We used a machine-learned model to estimate what the named method would give for every value below; these are not calculations or measurements. Some random noise has been added.

The ML-predicted HSE06 value of the binding energy (positive if they attract) (between neutral defects) for the Sn-W pair (Sn_Ge–W_i) in zinc-blende SiGe (long-range-ordered alloy) is 0.4 eV.
Next is Pb(001) on LaB₆(111) with 8.7 atoms/nm² of O where the two meet (remark: this method has passed no lab check, and failed one on pairs that react), where ML-predicted r2SCAN+rVV10 puts the work of adhesion (energy per area to part the interface into relaxed surfaces, leaving the impurity where the energy is lower) at about 0.45 J m-2.
ML-predicted r2SCAN puts the segregation energy for interstitial Au at the interface of SiGe(001) with an overlayer of ScAl₃ (remark: an idealized interface) at about -3.61 eV.
In the case of the Cd-Ta pair (Cd_Si–Taᵢ) in elemental silicon-I, the pairing energy for neutral defects (positive = bound) from ML-predicted HSE06 is 1.8 eV.
The ML-predicted HSE06 result for the pairing energy (positive = bound) for neutral defects of the lithium–tantalum complex (Liᵢ–Taᵢ) in beta-Ga₂O₃ (C2/m) is -0.45 eV.
The bulk-to-interface segregation energy obtained with ML-predicted r2SCAN for one Pt atom in an interstitial position placed at the a-TiO₂-on-Ge(001) interface (remark: an idealized interface; a learned potential made the glass) is about -0.82 eV.
Within the ML-predicted HSE06 approximation, the binding energy (positive if they attract) (between neutral defects) for Sb on Al's site next to vanadium on Al's site in zinc-blende AlAs (F-43m) takes the value 1.0 eV.
The ML-predicted r2SCAN+rVV10 value of the relaxed separation work for the Ta(110)/YOF(0001) stack with S at 0.62 monolayer coverage between the layers (remark: this method failed a lab check: a work of adhesion's change between two substrates) is about 0.5 J m-2.
For the Na interstitial placed at the a-Y₀.₈Sr₀.₂O₁.₄-on-Si(001) interface (remark: an idealized interface; a learned potential made the glass), ML-predicted r2SCAN gives the interfacial dopant segregation energy as -3.0 eV.
At the ML-predicted HSE06 level, the E_bind (positive if bound) for neutral pair from neutral constituents for the Co_i–N_C center in cubic diamond (C) is 4.4 eV.
Note that the ML-predicted r2SCAN interface segregation energy (lowest-energy interface site minus semiconductor bulk site) for an interstitial Ag atom at the Si(110) face beneath a layer of Sr (remark: an idealized interface) is about -3.1 eV.
The ML-predicted r2SCAN+rVV10 prediction for the relaxed work of separation (impurity left on the energetically preferred surface) of B-ended Mo₂B(001) coated with W(110), with 1.3e15 atoms/cm² of P at the boundary (remark: this method has passed no lab check, and failed one on pairs that react) is 1.7 J m-2.
Turning to the Bi(0001)/MoSi₂(110) interface after the addition of Cl at a dose of 5.7e14 cm^-2 (remark: this method has passed no lab check, and failed one on pairs that react), the ML-predicted r2SCAN+rVV10 relaxed separation work (lower of the values for leaving the impurity on the film or on the substrate) amounts to about 0.5 J m-2.
The table lists the ML-predicted HSE06 neutral-interstitial binding energy for W at an interstitial site added to a vacant site bordered by one Zn in substitutional positions in diamond cubic Si (Fd-3m) as about 2.56 eV.
Going by ML-predicted HSE06, the E_bind for neutral pair from neutral constituents (energy released on pairing) for a Se–Pd defect pair (SeO–PdSi) in Si2N2O (Cmc2_1, orthorhombic) should be 2.20 eV.
